Surrogate-model predictions

Calculations on the PaIr3(110)/Th2N2Te(103) interface with ML-predicted r²SCAN+rVV10 (remark: this method failed a lab check: work of separation) yield a separation work of 2.51 J/m².